Surrogate-model predictions

1. tetragonal ZrO2 (space group P4_2/nmc), migration of the iron interstitial, tetragonal, q = +2: surrogate DFT-r2SCAN migration barrier 2.14 eV